Properties predicted by machine learning for possibly hypothetical materials (not first-principles results).

ML-DFT (r2SCAN) run on Cu2TaAl5 (I4/mmm) finished: plasmonic quality −ε1/ε2 at 633 nm = 0.02
ML-DFT (r2SCAN) run on Bi2Pd4AgGa3 (P-4m2) finished: interband ε2 (2 eV) = 16.2
ML-DFT (r2SCAN) run on Mg3Mo2Se5O2 (Pcca), at 300 K finished: isochoric heat capacity = 2.01 MJ/(m³ K)
ML-DD-r2SCANH run on Sc2TiO5 (Pnma) finished: excess of the least direct gap over the band gap by DD-r2SCANH = 0.030 eV
ML-r2SCAN+U+rVV10 run on Cs3Rb3Zr2Br6Cl6 (C2/c) finished: bulk over shear modulus = 2.29
ML-r2SCAN+rVV10 run on Cs3Sn2Br5Cl2 (I4/mmm) finished: electron density of states mass = 0.79 m_e
ML-DFT (r2SCAN) run on CaY5 (Cmcm) finished: permittivity at 633 nm (ε1) = -1.7
ML-r2SCAN+rVV10 shifted to the HSE06 gap run on RbCsCdBr4 (P21/m) finished: onset of direct absorption at 1 per μm = 4.46 eV
ML-DFT (r2SCAN) run on Sr2BiCrO6 (C2) finished: estimated least direct gap with spin-orbit coupling = 0.75 eV
ML-r2SCAN shifted to the HSE06 gap run on LiAcNpO5 (C2/c) finished: efficiency of an ideal solar cell 0.5 μm thick by direct absorption = 0.0 %
ML-DFT (r2SCAN) run on Ba3Au2Zn (P4/mmm) finished: interband ε2 (3 eV) = 4.70
ML-hybrid DFT (HSE06) run on CsAgZrS3 (Cmcm) finished: estimated least direct gap = 1.77 eV
ML-hybrid DFT (HSE06) run on lead metavanadate (PbV2O6) (Pnma) finished: volume = 13.3 Å³ per atom
ML-DFT (r2SCAN) run on NdYS3 (P2_1/m) finished: electron density of states mass = 0.46 m_e
ML-DFT (r2SCAN) run on TiNi2Pt (P3m1) finished: daylight through a 10 nm film = 10.7 %
ML-r2SCAN+rVV10 run on Bi2O2IBr (P4mm) finished: distance to the next valence band = 0.168 eV